compound & symmetry & case & theory & remark & predicted electronic band gap of the surface [eV] \\
\hline
Cs$_3$OBr(10$\bar{1}$0) surface & P6$_3$/mmc, No. 194 & - & ML-r2SCAN & - & 1.58 \\
Ba$_3$ZrB$_2$I$_4$O$_{18}$(031) surface & Pmc2$_1$, No. 26 & - & ML-r2SCAN & - & 3.40 \\
SrAu2F8 & P21/c & (001) surface & ML-r2SCAN & - & 2.30 \\
SnZnSe$_2$(001) surface & Pnma, No. 62 & - & ML-r²SCAN+rVV10 & - & 1.22 \\
ordered SrSe$_{0.25}$S$_{0.75}$(10$\bar{1}$) surface & C2/m, No. 12 & - & ML-r²SCAN+rVV10 & - & 2.71 \\
GaTi$_4$SbO$_{12}$(010) surface & P2$_1$2$_1$2, No. 18 & - & ML-r2SCAN & - & 2.45 \\
KB$_3$O$_5$(11$\bar{1}$) surface & C2/c, No. 15 & - & ML-r2SCAN & - & 5.17 \\
Sr5Bi2Se2S6 & P-3m1 & (0001) surface & ML-r²SCAN+rVV10 & - & 1.34 \\
Cs$_4$Ni$_3$F$_{10}$(111) surface & Cmce, No. 64 & - & ML-r2SCAN & - & 4.12 \\
Nd$_3$O$_4$F(10$\bar{1}$1) surface & R$\bar{3}$m, No. 166 & - & ML-r2SCAN & 4f levels left out & 4.12 \\
LuF2 & C2/c & (100) surface & ML-r2SCAN & - & 0.88 \\
CsCuH$_3$(150) surface & C222$_1$, No. 20 & - & ML-r²SCAN+rVV10 & - & 1.96 \\
Sc$_4$U$_3$Al$_2$O$_{18}$(10$\bar{1}$) surface & C2/m, No. 12 & - & ML-r2SCAN & - & 1.77 \\
HgS(100) surface & Pnma, No. 62 & - & ML-r²SCAN+rVV10 & - & 1.32 \\
TlPuVO6 & C2 & (20-1) surface & ML-r2SCAN & - & 1.23 \\
WO$_3$(111) surface & Cmcm, No. 63 & - & ML-r²SCAN+rVV10 & - & 1.60 \\
BaMg$_2$Sb$_2$(0001) surface & P$\bar{3}$m1, No. 164 & - & ML-r²SCAN+rVV10 & - & 1.15 \\
RaWO$_4$(110) surface & I4$_1$/a, No. 88 & - & ML-r2SCAN & - & 4.67 \\
Li$_4$Fe$_2$O$_5$(001) surface & P2$_1$/c, No. 14 & - & ML-r²SCAN+U & - & 2.39 \\
YTiMoWO$_6$(110) surface & C2/c, No. 15 & - & ML-r²SCAN+U & - & 1.14 \\
ScCl$_3$(221) surface & Pm$\bar{3}$m, No. 221 & - & ML-r2SCAN & - & 3.63 \\
AsF5 & I4/m & (110) surface & ML-r²SCAN+rVV10 & - & 5.17 \\
CsYbCdTe$_3$(021) surface & Cmcm, No. 63 & - & ML-r²SCAN+rVV10 & - & 0.27 \\
HgCuO2 & Cmcm & (010) surface & ML-r2SCAN & - & 0.73 \\